Learned estimates of DFT results for materials that may not exist

Ag1 Co2 Ni2 Pt6 Sr6 (space group P4/mmm), neutral V_Ag center, in the silver-rich limit
functional: ML-r²SCAN
change in net magnetisation: 0.06 Bohr magnetons